Within ML-r2SCAN+rVV10, zircon-type YVO4(110) deposited on NaCl-type LiI(110) (remark: this method failed a lab check) is found to have a work of separation of 0.61 J/m². Within ML-r2SCAN+rVV10, tetragonal TaP(101) deposited on cubic BaSnO3(110) (remark: this method failed a lab check) is found to have a work of separation of 2.52 J/m². Within ML-r2SCAN+rVV10, P41212 Ti5Si4(001) on I4/mcm CuAl2(211) (remark: this method failed a lab check) is found to have a work of separation of 3.03 J/m². Within ML-r2SCAN+rVV10, Pna21 BeSiN2(120) on Fm-3m GeTe(110) (remark: this method failed a lab check) is found to have a work of separation of 1.06 J/m². Within ML-r2SCAN+rVV10, R-3m PdCoO2(01-12) on P63/mmc Pr(0001) (remark: this method failed a lab check) is found to have a work of separation of 3.59 J/m². tetragonal Pt3Ge(101) deposited on polar orthorhombic ZrO2(110), lattice match 2 was studied in ML-r2SCAN+rVV10 (remark: this method failed a lab check), where its work of separation equals 1.71 J/m². Within ML-r2SCAN+rVV10, C2/m Ni3Sn4(001) on Ia-3 Lu2O3(110) (remark: this method failed a lab check) is found to have a work of separation of 1.15 J/m². orthorhombic MoGe2(001) deposited on cubic BaSnO3(100) was studied in ML-r2SCAN+rVV10 (remark: this method failed a lab check), where its work of separation equals 2.18 J/m². orthorhombic ZnAs(010) deposited on cubic CdS(110) was studied in ML-r2SCAN+rVV10 (remark: this method failed a lab check), where its work of separation equals 0.80 J/m². cubic MgAg(100) deposited on tetragonal ZnSnP2(110) was studied in ML-r2SCAN+rVV10 (remark: this method failed a lab check), where its work of separation equals 1.52 J/m². P-62m Pd2Si(10-10) on Pm-3m FeCo(110) was studied in ML-r2SCAN+rVV10 (remark: this method failed a lab check), where its work of separation equals 3.76 J/m². tetragonal Ga2AsP(100) [zincblende (110)] deposited on cubic In2O3(100), lattice match 2 was studied in ML-r2SCAN+rVV10 (remark: this method failed a lab check), where its work of separation equals 1.48 J/m².